Estimated by a model fitted to DFT

Within ML-predicted r2SCAN, Ru interstitial carrying total charge +3 in AlN (wurtzite) is found to have a diffusion barrier of 2.55 eV. A complex of a single Li atom replacing Zn and substitutional Sr on the Ga site at nearest-neighbour separation in crystalline InGaZnO4, with Ga and Zn ordered in rows was studied in surrogate HSE06, where its binding energy when E_F lies at the conduction band's bottom equals -0.3 eV. Within ML-estimated HSE06, Li on In's site next to Re on Ga's site in In0.5Ga0.5As, with In and Ga in alternate (001) planes (the real alloy is mostly random) is found to have a binding energy with pair and constituents neutral of 1.49 eV. S_i in the -2 charge state in bulk 2H-WSe2 was studied in ML-predicted HSE06, where its migration enthalpy equals 1.36 eV. Vacancy-mediated Be_Sc (V_Sc partner) in charge state -4 in bixbyite Sc2O3 was studied in ML-r2SCAN, where its rate-limiting migration barrier equals 1.98 eV. Within ML-predicted r2SCAN, Au migration by the interstitial mechanism in ZnTe (F-43m) (zinc-blende, charge -1) is found to have a rate-limiting migration barrier of 0.76 eV. Na at a Si site beside Hf replacing a Si atom in β-Si3N4 was studied in estimated HSE06, where its binding energy for Hf_Si(0) + Na_Si(+1) → Hf_Si–Na_Si(+1) equals 0.61 eV. Within estimated HSE06, the Hf_In-Re_In complex in bixbyite In2O3 is found to have a fixed-charge binding energy for Hf_In(+1) + Re_In(+3) → Hf_In–Re_In(+4) of -0.93 eV. Se in interstitial configuration in charge state 0 in SiO2 (P3221) (α-quartz) was studied in ML-estimated HSE06, where its kinetic barrier to long-range diffusion equals 0.8 eV. Interstitial Ni as a nearest neighbour of an interstitial Cr atom in silicon was studied in ML-predicted HSE06 (remark: shallow levels aren't counted), where its ε(+1/0) above the valence band maximum equals 1.06 eV. Within estimated HSE06, a missing B atom next to a Mn_i interstitial in hexagonal BN (remark: shallow levels aren't counted) is found to have a ε(0/-1) above the valence band maximum of 3.07 eV. Te atom at an interstitial site in the +4 charge state in HfSiO4 (I41/amd) (zircon-type) was studied in estimated HSE06, where its migration barrier equals 2.03 eV. An extra C atom between lattice sites immediately neighbouring Hf occupying one Y site in cubic Y2O3 was studied in ML-HSE06, where its binding energy evaluated at the conduction band's bottom equals 0.53 eV. The Ti interstitial in charge state 0 in SiC (F-43m) (3C) was studied in ML-predicted HSE06, where its energy barrier for diffusion (excluding formation) equals 2.28 eV. Within ML-predicted HSE06, interstitial phosphorus diffusion in MoS2 (P63/mmc) (bulk 2H, charge -1) is found to have a migration enthalpy of 1.03 eV. Sb in interstitial configuration, q = +5 in orthorhombic YF3 was studied in ML-estimated HSE06, where its long-range migration barrier equals 2.32 eV.